CuBa30BSe32 in Cm; ML-HSEsol; estimated band gap 2.33 eV